Mg12Si3Sn2GeC6 (P-6m2); ML-r2SCAN meta-GGA; minimum Drude plasma frequency over polarization directions 0.66 eV
Y3Sc7Rh4 (#12); ML-r2SCAN meta-GGA; minimum Drude plasma frequency over polarization directions 1.59 eV
Ca5Au4Ga (#123); ML-r2SCAN meta-GGA; minimum Drude plasma frequency over polarization directions 5.11 eV
Mn6Sb2As (#38); ML-r2SCAN meta-GGA; minimum Drude plasma frequency over polarization directions 2.01 eV
Mg2Pd3Rh9Au3 (#63); ML-r2SCAN meta-GGA; minimum Drude plasma frequency over polarization directions 3.03 eV
Mg6Ni2RuO12 (#156); ML-r2SCAN+U; minimum Drude plasma frequency over polarization directions 0.44 eV
Ca2Sb2Sn2O (#139); ML-r2SCAN meta-GGA; minimum Drude plasma frequency over polarization directions 1.80 eV
NpPd2Al3 (#191); ML-r2SCAN meta-GGA; minimum Drude plasma frequency over polarization directions 3.98 eV
SrAg3In4 (Cm); ML-r2SCAN meta-GGA; minimum Drude plasma frequency over polarization directions 3.88 eV
Hf3Sc3Ga12Fe2Co2 (#139); ML-r2SCAN meta-GGA; minimum Drude plasma frequency over polarization directions 1.86 eV
Sr3Ga4Si4 (#123); ML-r2SCAN meta-GGA; minimum Drude plasma frequency over polarization directions 2.16 eV
TiCu4Mg3 (I4/mmm); ML-r2SCAN meta-GGA; minimum Drude plasma frequency over polarization directions 3.69 eV
TiMnGa (P63/mmc); ML-r2SCAN meta-GGA; minimum Drude plasma frequency over polarization directions 3.23 eV
Hf2Ti6Ni3Bi5 (#123); ML-r2SCAN meta-GGA; minimum Drude plasma frequency over polarization directions 0.95 eV
BaPAl4 (#51); ML-r2SCAN meta-GGA; minimum Drude plasma frequency over polarization directions 2.63 eV
Sc3IrCu5 (Amm2); ML-r2SCAN meta-GGA; minimum Drude plasma frequency over polarization directions 2.79 eV
Ta3Mn3N (#227); ML-r2SCAN meta-GGA; minimum Drude plasma frequency over polarization directions 1.46 eV
Zn4CoIr5 (#123); ML-r2SCAN meta-GGA; minimum Drude plasma frequency over polarization directions 4.30 eV
Hf3AlN (#65); ML-r2SCAN meta-GGA; minimum Drude plasma frequency over polarization directions 2.44 eV
CaCu11Ga (#12); ML-r2SCAN meta-GGA; minimum Drude plasma frequency over polarization directions 5.10 eV
Sr2DyGa6SnB2Rh3 (R-3m); ML-r2SCAN meta-GGA; minimum Drude plasma frequency over polarization directions 2.28 eV
MgPd2Au2 (#12); ML-r2SCAN meta-GGA; minimum Drude plasma frequency over polarization directions 5.70 eV
Zr2Ti3Al3Pd4Ru2 (P1); ML-r2SCAN meta-GGA; minimum Drude plasma frequency over polarization directions 1.76 eV
YGa3Ag (#11); ML-r2SCAN meta-GGA; minimum Drude plasma frequency over polarization directions 3.35 eV